Estimates, from a fitted model

Each compound, then its ML-estimated band gap [electron volts]
Bi3BWS7.2O1.8 1.35
TmAg0.8In0.2Te2 1.07
Zn0.13Ni0.87O 3.82
K2.95Rb0.05Nb2CuSe12 1.34
Sn0.51Ge1.49Sb2Te5 0.45
Na2ZrTeO6 3.64
Li2SrGeSe4 2.54
Si0.05C0.95F 4.44
SnS1.97Se0.03 [No. 225] 2.07
Ca2Te2O7 3.48
AsBa2NO3 3.59
V8Ge2MoSe18 0.25
EuCaSnS4 [Ama2] 2.10
Al3BTeO9 [No. 173] 5.13
Na2La6Te12Se3O5 1.00
GaAuBr4 [No. 112] 3.20